Approximate values from a learned model (not first-principles results)

compound; symmetry; case; theory; CBM depth below vacuum [eV]
tetragonal YSeF (yttrium fluoroselenide); P4/nmm, no. 129; (101)-oriented surface, from the bulk band edges; ML-DFT-r2SCAN; 4.52
monoclinic TaV2Pb3O9; Cc, no. 9; (11-1)-oriented surface, from the bulk band edges; ML-DFT-HSE06; 3.09
Li2BeSnSe4; I-4; (102) surface, from the bulk band edges; ML-r2SCAN+rVV10; 4.05
AgNiIn2Te2Se2; C2; (20-1) surface, from the bulk band edges; ML-DFT-HSE06; 4.62
orthorhombic YScAlInS6; Pnma, no. 62; (100)-oriented surface, from the bulk band edges; ML-DFT-r2SCAN; 4.25
monoclinic Sr2GdAsO6; C2/m, no. 12; (001)-oriented surface, from the bulk band edges; ML-r2SCAN+U; -0.50
monoclinic Ac2Ti2SiO9; C2/m, no. 12; (11-2)-oriented surface, from the bulk band edges; ML-DFT-r2SCAN; 3.71
rhombohedral TlSbSe2; R-3m, no. 166; (0001)-oriented surface, from the bulk band edges; ML-DFT-HSE06; 3.34
tetragonal KCuBeTiSe3S; P4mm, no. 99; (100)-oriented surface, from the bulk band edges; ML-DFT-r2SCAN; 3.57
Ba4AgLaO6; Cmcm; (100) surface, from the bulk band edges; ML-DFT-HSE06; -0.12
ZnW2O4; Fd-3m; (111) surface, from the bulk band edges; ML-r2SCAN+U; 2.05
tetragonal ordered AlAs0.5P0.5; P-4m2, no. 115; (112)-oriented surface, from the bulk band edges; ML-DFT-HSE06; 3.97